Source of all values: a machine-learned model estimating the named method's output, not calculations or measurements. Some random noise has been added.

Within the surrogate HSE06 approximation, the binding energy (positive if they attract) (between neutral defects) for Re replacing Si paired with Zn replacing Ge in zinc-blende Si$_{0.5}$Ge$_{0.5}$ (an ordered alloy) takes the value 0.4 eV.
According to surrogate HSE06, the binding energy (positive if they attract) (between neutral defects) for Mn on Ge's site next to W on Si's site in zinc-blende SiGe (F-43m, an ordered alloy) equals 2.2 eV.
System: a Ptᵢ-Moᵢ pair in α-germanium; functional: surrogate HSE06; pair binding energy (positive means attraction) for neutral pair from neutral constituents: about 0.9 eV.
Turning to a vacancy decorated with one Sb and one C on adjacent substitutional sites in diamond cubic Si, the surrogate HSE06 total binding energy (energy released on assembling the neutral cluster from isolated neutral defects) amounts to 2.1 eV.
If you need the interstitial detachment energy (cost of moving the added interstitial far from the cluster, all species neutral) for the Cu_i defect trapped by the P4V complex in Ge, surrogate HSE06 gives 4.0 eV.
